Crystal, Symmetry, System, Method, Result
Re2Ni2PbSeO11, C2, -, ML-r2SCAN, hole mass 7.4 m_e
Lu₂CaSrO₅, R32, -, ML-r2SCAN, hole mass 1.63 m_e
BiBr₂Cl, C2/m, -, ML-r2SCAN+rVV10, hole mass 1.87 m_e
RuYKH₆, F-43m, -, ML-r2SCAN, hole mass 25.9 m_e
Ga₃Al₂BN₆, Pbca, -, "an ML model of a calculation of effective masses (r2SCAN on HSE06's structure, without spin-orbit coupling)", mean hole mass 1.81 mₑ
RbHS2O7, P-1, -, ML-r2SCAN, hole mass 21.6 m_e
lanthanum trifluoride (LaF₃), P6₃/mmc, -, ML-r2SCAN, hole mass 2.73 m_e
In₅TlI₆, C2/m, -, ML-r2SCAN+rVV10, hole mass 0.277 m_e
Mg4VO5, I4/mmm, -, ML-r2SCAN, hole mass 7.3 m_e
Li₁₂H₁₅BrN₂O₂S, P-1, -, ML-r2SCAN+rVV10, hole mass 11.4 m_e
CaSr₂K₃As₃O₁₂, P4/m, -, ML-r2SCAN, hole mass 8.8 m_e
Sc₆Zr₃TeO₁₇, Cc, -, ML-r2SCAN, hole mass 6.8 m_e
Nb₃Gd₁₂PO₂₈, C2/m, -, ML-r2SCAN, hole mass 7.4 m_e
C₁₇H₁₅FOS, P2₁, -, ML-r2SCAN+rVV10, hole mass 9.3 m_e
In₃Mn₂Ba₂O₁₀, I4/m, carriers: holes, "ML-HSE06 with spin-orbit coupling where it matters, averaged at 300 K, over all directions", mean hole mass in HSE06 2.07 mₑ
LaRbP₂S₇, C2, -, ML-r2SCAN+rVV10, hole mass 2.07 m_e